Output of a DFT surrogate:

formula  space group  functional  estimated direct band gap [eV]
K3InS3  C2/m  ML-HSE06 hybrid DFT  3.48